crystal & symmetry & functional & incompressibility [GPa] \\
\hline
cubic Ti$_{9}$Pt$_{7}$N$_{2}$ & I$\bar{4}$3m, No. 217 & ML-r2SCAN meta-GGA & 208 \\